{"formula": "AlN(0001) with a Ni3Sn4 overlayer", "xc": "ML-r2SCAN meta-GGA", "interface energy E_int [J/m^2]": 2.05}